Estimates for ideal, clean interfaces

1. KCl(100)/ZnSnSb$_{2}$(100): ML-estimated r²SCAN+rVV10 work of separation 0.2 J/m²
2. C2/c Ba2ZnO3(001) on Fm-3m CrN(100): ML-estimated r²SCAN+rVV10 work of separation 1.5 J/m²
3. PbSe(100)/rhombohedral CuAlO$_{2}$(11$\bar{2}$0): ML-estimated r²SCAN+rVV10 work of separation 0.6 J/m²
4. LaGa$_{2}$(0001)/Nb$_{3}$Au(111): ML-estimated r²SCAN+rVV10 work of separation 4 J/m²
5. P-62m TaN(11-20) on P-3m1 SrMg2N2(10-11): ML-estimated r²SCAN+rVV10 (remark: this method failed a lab check: work of separation) work of separation 1.4 J/m²
6. Pd$_{2}$B(101)/FeP$_{2}$(001): ML-estimated r²SCAN+rVV10 (remark: this method failed a lab check: work of separation) work of separation 3 J/m²
7. Immm V3B4(001) on I-42d CuGaS2(110): ML-estimated r²SCAN+rVV10 (remark: this method failed a lab check: work of separation) work of separation 2.5 J/m²
8. Al(111)/MnTiO$_{3}$(0001): ML-estimated r²SCAN+rVV10 (remark: this method failed a lab check: work of separation) work of separation 2 J/m²
9. FeNi$_{3}$(111)/Pd$_{3}$Sn(111): ML-estimated r²SCAN+rVV10 work of separation 3.4 J/m²
10. ZnF$_{2}$(100)/PbTe(110): ML-estimated r²SCAN+rVV10 work of separation 0.7 J/m²
11. SrSn$_{2}$As$_{2}$(0001)/Ta(110): ML-estimated r²SCAN+rVV10 work of separation 1.7 J/m²
12. Fe(110) on a TiSi$_{2}$(001) (C54 type) substrate: ML-estimated r²SCAN+rVV10 (remark: this method has passed no lab check, and failed one on pairs that react) work of separation 4.6 J/m²
13. I4/mmm Ba3In2O6(001) on R-3m Ba3V2O8(0001): ML-estimated r²SCAN+rVV10 work of separation 0.6 J/m²
14. Fm-3m NaBr(100) on Fm-3m CrN(100): ML-estimated r²SCAN+rVV10 work of separation 0.5 J/m²
15. Pt$_{2}$Ge(10$\bar{1}$1)/Nb$_{2}$Se$_{3}$(10$\bar{1}$): ML-estimated r²SCAN+rVV10 work of separation 1.2 J/m²
16. TaBO$_{4}$(110)/BaSiO$_{3}$(001): ML-estimated r²SCAN+rVV10 work of separation 0.9 J/m²
17. Ti$_{2}$AlN(0001)/LuRh$_{2}$(110): ML-estimated r²SCAN+rVV10 work of separation 4.9 J/m²
18. V$_{6}$Si$_{5}$(010)/Cd$_{2}$GeAs$_{4}$(001): ML-estimated r²SCAN+rVV10 (remark: this method failed a lab check: work of separation) work of separation 2.1 J/m²
19. P213 PtAl(111) on Pnma Pt2Ge3(100): ML-estimated r²SCAN+rVV10 work of separation 3.2 J/m²
20. P6/mmm MgB2(10-10) on Fm-3m Rh(110): ML-estimated r²SCAN+rVV10 work of separation 5.8 J/m²
21. hexagonal BN(0001)/AgI(111)A: ML-estimated r²SCAN+rVV10 work of separation 0.3 J/m²
22. Ag(100)/CoAl(100): ML-estimated r²SCAN+rVV10 work of separation 3.7 J/m²
23. Ti$_{2}$GaN(0001)/Cr$_{2}$AlC(0001): ML-estimated r²SCAN+rVV10 work of separation 5.7 J/m²
24. RuSe$_{2}$(100)/AgIn$_{5}$Se$_{8}$(001): ML-estimated r²SCAN+rVV10 work of separation 0.8 J/m²
25. Pm(0001)/PbSe(100): ML-estimated r²SCAN+rVV10 (remark: this method failed a lab check: work of separation) work of separation 1.9 J/m²
26. YGe(010)/Pd(110): ML-estimated r²SCAN+rVV10 work of separation 4.3 J/m²
27. IrO$_{2}$(101)/YIr$_{2}$(111): ML-estimated r²SCAN+rVV10 work of separation 4.6 J/m²
28. BaNb$_{4}$O$_{6}$(001)/Ag$_{2}$SO$_{4}$(001): ML-estimated r²SCAN+rVV10 (remark: this method failed a lab check: work of separation) work of separation 1.2 J/m²
29. Si(111)/GaP(111)B: ML-estimated r²SCAN+rVV10 work of separation 2.3 J/m²
30. Ho(10$\bar{1}$0)/CuAu(101): ML-estimated r²SCAN+rVV10 work of separation 3.2 J/m²
31. ScPt$_{3}$(110)/Pt(110): ML-estimated r²SCAN+rVV10 work of separation 5.2 J/m²
32. Ta$_{2}$AlC(0001)/rhombohedral Al$_{2}$O$_{3}$(01$\bar{1}$2): ML-estimated r²SCAN+rVV10 (remark: this method failed a lab check: work of separation) work of separation 2.4 J/m²